# Learned estimates of DFT results

Compound	Theory	Remark	Ideal work of separation [J/m²]
Cmcm CaTi2O4(001) on P21/c Pt5Se4(001)	ML-r2SCAN+rVV10	this method failed a lab check	1.7
R3̄m TlBiS₂(101̄4)/P3̄m1 HfTe₂(0001) interface	ML-r2SCAN+rVV10	this method failed a lab check	0.3
Fm3̄m NbN(100)/P6₃/mmc BaAgP(101̄0) interface	ML-r2SCAN+rVV10	this method failed a lab check	0.8
Fm3̄m BaF₂(110)/Pn3̄m SiC₂N₄(110) interface	ML-r2SCAN+rVV10	this method failed a lab check	0.2
R3̄ CaSnO₃(101̄4)/F4̄3m DyNiSb(110) interface	ML-r2SCAN+rVV10	this method failed a lab check	1.9
I4̄2d CuAlTe₂(110)/R3̄m RbDyO₂(0001) interface	ML-r2SCAN+rVV10	this method failed a lab check	0.3
C2/m Al2O3(100) on Cmc21 Ag2GeS3(110)	ML-r2SCAN+rVV10	this method failed a lab check	0.4
I4₁/amd NbBO₄(100)/I4₁/amd Sn(100) interface	ML-r2SCAN+rVV10	this method failed a lab check	0.7